Surrogate-model predictions

| Formula | Symmetry | System | Method | Result |
|---|---|---|---|---|
| B4 ZnO | - | Sb on Zn's site next to Sn on Zn's site | ML-predicted HSE06 | E_B (neutral) 0.2 eV |
| bulk 2H-WSe2 | - | Ti_W substitutional defect in the first coordination shell of interstitial F | ML-predicted HSE06 | energy gain upon Ti_W(0) + F_i(-1) → Ti_W–F_i(-1) 0.34 eV |
| rutile SnO2 | P42/mnm | complex of strontium at a tin site and substitutional zinc on the tin sublattice | ML-predicted HSE06 | binding energy when E_F lies at the valence band's top 1.04 eV |
| beta-Si3N4 | P63/m | Ca atom occupying a Si site next to a Ca atom occupying a Si site | surrogate HSE06 | pair binding energy at total charge -4 -1.85 eV |
| rock-salt MgO | - | Be on Mg's site next to Zn on Mg's site | estimated HSE06 | defect-pair binding energy for Be_Mg(-1) + Zn_Mg(-1) → Be_Mg–Zn_Mg(-2) 0.44 eV |
| α-quartz GeO2 | P3121 | F on the O sublattice and one S atom in place of a host O atom side by side | ML-estimated HSE06 | binding energy (positive if they attract) (F_O(+1) + S_O(+2) → F_O–S_O(+3)) -0.71 eV |
| zinc-blende BAs | - | one Te atom in place of a host As atom paired with the As vacancy at nearest-neighbour distance | surrogate HSE06 | binding energy (positive if they attract) (between neutral defects) 1.7 eV |
| wurtzite BeO | - | one Cu atom in an interstitial position immediately neighbouring a single O vacancy | surrogate HSE06 | complex binding energy, v_O(+2) + Cu_i(+1) → v_O–Cu_i(+3) -0.66 eV |
| hexagonal La2O3 | - | S_O substitution beside copper substituting for lanthanum | ML-predicted HSE06 | binding energy (positive if they attract) (Cu_La(0) + S_O(+4) → Cu_La–S_O(+4)) 3.57 eV |
| monoclinic HfO2 | P21/c | Cu interstitial next to interstitial F | estimated HSE06 | energy released by the reaction Cu_i(+2) + F_i(0) → Cu_i–F_i(+2) 0.57 eV |
| Ge-I | - | substitutional Te on the Ge site and substitutional Fe on the Ge site on neighbouring sites | estimated HSE06 | binding energy (positive if they attract) (Fe_Ge(0) + Te_Ge(+2) → Fe_Ge–Te_Ge(+2)) 0.36 eV |
| hexagonal GaN | - | nearest-neighbour configuration of a single Mg atom replacing Ga and the Mn_i defect | ML-HSE06 | binding energy (Fermi level at the conduction band's bottom) 0.35 eV |
| HfZrO4 | Pc | vacancy of O next to interstitial Li, an ordered alloy | ML-estimated HSE06 | energy gain upon v_O(-2) + Li_i(+1) → v_O–Li_i(-1) 1.45 eV |
| BN | F-43m | C_B-Ta_B complex | ML-predicted HSE06 | fixed-charge binding energy (q = -1) 2.13 eV |
| diamond (C) | - | Au_C-Fe_i complex | estimated HSE06 | binding energy (positive if they attract) (between neutral defects) 5.48 eV |
| rhombohedral perovskite LaAlO3 | - | Zr_Al substitution paired with a K_i interstitial | surrogate HSE06 | charge-neutral pair binding energy -0.02 eV |